Estimates for ideal, clean interfaces

According to ML-r²SCAN+rVV10, a film of Ti2InN(0001) on RbErO2(0001) (remark: this method failed a lab check: work of separation) has a work of interfacial separation of 0.43 J/m2.

According to ML-r²SCAN+rVV10, a film of FeNi3(111) on TiSe2(0001) has a work of interfacial separation of 1.45 J/m2.

According to ML-r²SCAN+rVV10, the Ga(010)–rock salt-structured TiC(001) interface (remark: this method has passed no lab check, and failed one on pairs that react) has a work of separation (WoS) of 1.84 J/m2.

At the ML-r²SCAN+rVV10 level, a film of Si(100) on Ca2GeO4(010) shows a work of interfacial separation of 1.84 J/m2.

At the ML-r²SCAN+rVV10 level, a film of Nb(100) on cubic CdS(110) (remark: this method failed a lab check: work of separation) shows a work of interfacial separation of 2.33 J/m2.

According to ML-r²SCAN+rVV10, a film of LaMg(100) on FeCo(110) has a work of interfacial separation of 3 J/m2.

According to ML-r²SCAN+rVV10, Pbcm TlF(001) on R-3m NaRhO2(0001) has a work of interfacial separation of 0.78 J/m2.

At the ML-r²SCAN+rVV10 level, a film of TiAlN2(001) [rock salt (100)] on B6P(10-11) (remark: this method failed a lab check: work of separation) shows a work of interfacial separation of 2.37 J/m2.

At the ML-r²SCAN+rVV10 level, a film of tetragonal YSi2(103) on CoPt(101) shows a work of interfacial separation of 3.27 J/m2.

According to ML-r²SCAN+rVV10, a film of CuAu(101) on Sn(101) has a work of interfacial separation of 1.79 J/m2.

According to ML-r²SCAN+rVV10, a film of Na(100) on Pd2B(010) has a work of interfacial separation of 1.78 J/m2.

At the ML-r²SCAN+rVV10 level, a film of trigonal SiO2(10-11) on cubic CuI(110) shows a work of interfacial separation of 0.76 J/m2.

According to ML-r²SCAN+rVV10, a film of RuIn3(001) on K2PtS2(001) has a work of interfacial separation of 0.83 J/m2.

According to ML-r²SCAN+rVV10, a film of CoGa3(100) on MoC(10-10) has a work of interfacial separation of 3.15 J/m2.

According to ML-r²SCAN+rVV10, P4/mmm TaRu(101) on R-3m PtCoO2(01-12) has a work of interfacial separation of 3.71 J/m2.

At the ML-r²SCAN+rVV10 level, a film of PtIn2(110) on Se(10-10) (remark: this method failed a lab check: work of separation) shows a work of interfacial separation of 0.96 J/m2.